These calculated values have been blurred a little, so none is exact

formula & system & method & remark & transition level above valence band (+1/0) [eV] \\
\hline
polar orthorhombic HfO2 & yttrium at a hafnium site paired with yttrium in place of one hafnium atom & approximate HSE06 & the host may rearrange around Y_Hf–Y_Hf(+1) & 0.14 \\